Within ML-r2SCAN meta-GGA, HfC2 (Pa-3) is found to have a Young's modulus of 321 GPa.

In<sub>8</sub>Mg<sub>4</sub>PdRu<sub>7</sub> (Pmm2, orthorhombic) was studied in ML-r2SCAN meta-GGA, where its Young's modulus equals 156 GPa.